Surrogate-model predictions for materials that may not exist.

At the ML-HSE06 level, amorphous Si0.75Al0.17Sc0.08O1.582N0.195 (remark: a learned potential made the glass) shows a predicted gap with tail states of 4.9 eV.

At the ML-r2SCAN+D3 level, amorphous Ge10Se63Te27 (remark: a learned potential made the glass) shows a predicted bandgap energy with band tails omitted of 1.3 eV.

According to ML-r²SCAN, amorphous Sb80Ta12Sr8 oxynitride with 33% N (remark: a learned potential made the glass) has a predicted gap with tail states of 2.1 eV.

According to ML-HSE06, amorphous Ge21S44Se35 (remark: a learned potential made the glass) has a predicted bandgap energy with band tails omitted of 2.8 eV.

According to ML-r2SCAN+D3, amorphous Sb12As30Te47S11 (remark: a learned potential made the glass) has a predicted bandgap energy with band tails omitted of 1.1 eV.

At the ML-HSE06 level, amorphous Sb11Ge12Se62Te15 (remark: a learned potential made the glass) shows a predicted bandgap energy with band tails omitted of 1.8 eV.

According to ML-r²SCAN, amorphous 79.2Al2O3-9.4Ta2O5-11.3SiO2 (mol%) (remark: a learned potential made the glass) has a predicted gap with tail states of 4.0 eV.

At the ML-HSE06 level, amorphous Si53Al25Y22 oxynitride with 31% N (remark: a learned potential made the glass) shows a predicted gap with tail states of 4.5 eV.

At the ML-HSE06 level, amorphous Sc38Mg29Ta22Sb11 oxide (remark: a learned potential made the glass) shows a predicted gap with tail states of 4.9 eV.

According to ML-HSE06, amorphous Sc48Si47Ti5 oxynitride with 7% N (remark: a learned potential made the glass) has a predicted gap with tail states of 4.4 eV.

According to ML-r2SCAN+D3, amorphous Ge19Sb10Si15Se27Te29 (remark: a learned potential made the glass) has a predicted bandgap energy with band tails omitted of 1.3 eV.

According to ML-r2SCAN+D3, amorphous Ge23Se60Te17 (remark: a learned potential made the glass) has a predicted bandgap energy with band tails omitted of 1.5 eV.

At the ML-r²SCAN level, amorphous Si0.71Ta0.29O1.724N0.281 (remark: a learned potential made the glass) shows a predicted gap with tail states of 2.8 eV.

At the ML-HSE06 level, amorphous Ge25Si19As16S36Se4 (remark: a learned potential made the glass) shows a predicted bandgap energy with band tails omitted of 2.1 eV.

According to ML-HSE06, amorphous Mg44Al37La19 oxide (remark: a learned potential made the glass) has a predicted gap with tail states of 4.9 eV.

At the ML-HSE06 level, amorphous 88.9SiO2-7.8Y2O3-3.3Sc2O3 (mol%) (remark: a learned potential made the glass) shows a predicted gap with tail states of 6.0 eV.

According to ML-r²SCAN, amorphous 35.1Al2O3-51.4MgO-13.5SiO2 (mol%) (remark: a learned potential made the glass) has a predicted gap with tail states of 3.9 eV.

According to ML-r2SCAN+D3, amorphous Ga22Si11Se51S16 (remark: a learned potential made the glass) has a predicted bandgap energy with band tails omitted of 2.0 eV.

According to ML-HSE06, amorphous Sb57S43 (remark: a learned potential made the glass) has a predicted bandgap energy with band tails omitted of 1.6 eV.

According to ML-HSE06, amorphous Sb18As44Te34Se4 (remark: a learned potential made the glass) has a predicted bandgap energy with band tails omitted of 1.3 eV.

At the ML-r2SCAN+D3 level, amorphous As27Ge21Te40Se12 (remark: a learned potential made the glass) shows a predicted bandgap energy with band tails omitted of 1.1 eV.

At the ML-r2SCAN+D3 level, amorphous S24Se76 (remark: a learned potential made the glass) shows a predicted bandgap energy with band tails omitted of 1.8 eV.

According to ML-r²SCAN, amorphous Si0.68Al0.28Y0.04O0.92N0.613 (remark: a learned potential made the glass) has a predicted gap with tail states of 3.5 eV.

According to ML-r²SCAN, amorphous 68.1MgO-27.2SiO2-3.1Al2O3-1.6La2O3 (mol%) (remark: a learned potential made the glass) has a predicted gap with tail states of 4.0 eV.

According to ML-r²SCAN, amorphous Si0.88Y0.12O1.387N0.369 (remark: a learned potential made the glass) has a predicted gap with tail states of 3.8 eV.

According to ML-HSE06, amorphous Ge14Si7Te79 (remark: a learned potential made the glass) has a predicted bandgap energy with band tails omitted of 1.3 eV.

According to ML-r2SCAN+D3, amorphous As43Ge21Sb28Si8 (remark: a learned potential made the glass) has a predicted bandgap energy with band tails omitted of 1.2 eV.

At the ML-HSE06 level, amorphous Si0.63Al0.3La0.07O1.483N0.222 (remark: a learned potential made the glass) shows a predicted gap with tail states of 4.8 eV.

According to ML-HSE06, amorphous Ge0.92Ta0.08O1.085N0.637 (remark: a learned potential made the glass) has a predicted gap with tail states of 3.3 eV.

At the ML-HSE06 level, amorphous Al0.42Si0.37Y0.21O1.045N0.427 (remark: a learned potential made the glass) shows a predicted gap with tail states of 4.4 eV.

According to ML-r²SCAN, amorphous S oxynitride with 17% N (remark: a learned potential made the glass) has a predicted gap with tail states of 3.2 eV.

At the ML-r2SCAN+D3 level, amorphous Ge42Sb12Se15Te31 (remark: a learned potential made the glass) shows a predicted bandgap energy with band tails omitted of 1.0 eV.